# A fitted model's guesses for real and hypothetical materials

With ML-r2SCAN with HSE06 band edges, we obtain for Cl on O's site in BaCaO3 (P63/mmc) (remark: further charges may be stable) an ε(+/0) − E$_{v}$ of 1.47 eV. With ML-hybrid DFT (HSE06), we obtain for Se$_{\mathrm{Bi}}$ in AgBi$_{14}$BSe$_{7}$S$_{16}$ (P2$_{1}$3) (remark: further charges may be stable) an ε(+/0) − E$_{v}$ of 0.81 eV.